| Formula | Space group | System | Functional | Remark | Result |
|---|---|---|---|---|---|
| β-Ga$_{2}$O$_{3}$/β-(Al$_{x}$Ga$_{1-x}$)$_{2}$O$_{3}$ (x = 0.625) heterostructure on β-Al$_{0.75}$Ga$_{1.25}$O$_{3}$($\bar{2}$01) | - | - | an ML model of a dielectric-dependent hybrid with spin–orbit coupling | this method failed a lab check | electron barrier from the first layer into the second 1.1 eV |
| titanium (0001) on top of sodium tantalate (001) | - | - | ML-r2SCAN+rVV10 | this method failed a lab check | work of separation 2.8 J/m² |
| monoclinic TiVIr$_{4}$C | P2/m, monoclinic | - | ML-r2SCAN | without LO-TO splitting | highest zone-center phonon 643 cm⁻¹ |
| cubic strontium fluoride (110) with a monoclinic TlAsS$_{2}$ (001) overlayer | - | - | ML-r2SCAN+rVV10 with HSE06 band edges | - | valence offset (film less substrate) 3.9 eV |
| I4/mmm MoSi2(101) on F-43m InP(110) | - | - | ML-r2SCAN+rVV10 with HSE06 band edges | this method failed a lab check | electron barrier 0.1 eV |
| rhombohedral MnV$_{15}$Si$_{8}$O$_{56}$ | R3, rhombohedral | - | ML-HSE06 | - | estimated band gap 2.6 eV |
| ZnAl3CN5 | P21 | - | ML-r2SCAN | - | electronic permittivity 4.2 |
| trigonal CuCrTiO$_{4}$ | P31m, trigonal | O vacancy migration, path: the easiest | ML-r2SCAN on a learned potential's paths | - | migration barrier 0.8 eV |